# Learned estimates of DFT results

monoclinic Ni1 O4 Te1 (P2/c), (11-1) facet; ML-DFT-r2SCAN; ionization potential 7.10 eV
Rh12FeSi26 (I4/m); ML-DFT-r2SCAN; bulk modulus 181 GPa